ML-DFT-r2SCAN predicts that a neutral vacant Al site in Al₃AgNd₂ (Fmmm) (μ_Al at the Al-rich limit) has an E_f of 1.98 eV.
ML-DFT-r2SCAN predicts that VCrBaOS₂ (Imma) has a bulk modulus K of 76 GPa.
ML-DFT-r2SCAN gives Pd₆IrSr (P4/mmm) a predicted E_gap of 0.00 eV.
ML-r2SCAN+rVV10 gives Fm-3m CoSi2(110) on P63mc Al4SiC4(10-10) (remark: this method failed a lab check) a work of separation of 2.60 J/m².